Estimated by a model fitted to DFT

With estimated r2SCAN, we obtain for vacancy-mediated Cd_Ga (V_Ga partner) with charge -4 in wurtzite GaN an activation energy for migration of 2.22 eV.
With ML-estimated HSE06, we obtain for Ag on Si's site next to interstitial F in silicon (remark: shallow levels aren't counted) a 0/-1 charge-state transition energy above the VBM of 0.84 eV.